Estimated by a model fitted to DFT

formula, space group, system, method, migration barrier [eV]
zinc-blende AlAs, F-43m, "gold diffusing interstitially, charge state -1", surrogate DFT-HSE06, 0.69